Crystal & Symmetry & Case & Functional & Remark & Ionization potential [eV] \\
\hline
LuPb₂SbO₆ & Imm2 & (100)-oriented surface & ML-DFT (r2SCAN) & - & 5.72 \\
Sr₂HgO₃ & C2/m & (11-2)-oriented surface & ML-DFT (r2SCAN) & - & 4.34 \\
MgMnS2 & P-4m2 & (001) surface & ML-r2SCAN+rVV10 & - & 6.06 \\
ordered Ba₀.₅Ca₀.₅H₂ & Pnma & (001)-oriented surface & ML-DFT (r2SCAN) & - & 4.57 \\
MgPrCsTe₃ & Cmcm & (010)-oriented surface & ML-DFT (r2SCAN) & 4f levels left out & 3.41 \\
ScAcSrO₄ & I4mm & (100)-oriented surface & ML-r2SCAN+rVV10 & - & 4.47 \\
MgGaAsO₆ & P4₂nm & (110)-oriented surface & ML-DFT (r2SCAN) & - & 7.45 \\
VAgO₃ & P-1 & (010)-oriented surface & ML-DFT (r2SCAN) & - & 6.66 \\